Pb3O4 (Pbam)
functional: ML-r2SCAN+U
bulk modulus B: 46.1 GPa